## PbZr3O8 [I-42m, tetragonal]
ML-GW (G0W0 from r2SCAN) results
predicted lowest direct bandgap including spin-orbit interaction: 4.15 eV

## LaNi3Cu2 [P6/mmm, hexagonal]
ML-r2SCAN results
energy of formation including the spin-orbit interaction: -0.22 eV per atom

## C4Na7N5O [P-1]
ML-r2SCAN+rVV10 results
stiffness matrix element C66: 21.3 GPa

## SrMn(AsO4)2 [C2/m, monoclinic]
ML-r2SCAN+U results
highest LO phonon frequency at Γ: 947 cm⁻¹

## La2Rh8As [Amm2]
ML-r2SCAN results
ε1 at 633 nm: -9.5

## Ra2NiWO6 [Fm-3m, cubic]
ML-r2SCAN+U results
net magnetic moment μ: 0.000 μB/atom

## film of Na(110) on SiTe2(10-10)
ML-r2SCAN+rVV10 results
work function difference (Na minus SiTe2): -1.94 eV

## Si8TeC16Se7 [P4/m, tetragonal]
ML-r2SCAN results
atomization energy per atom: 5.70 eV per atom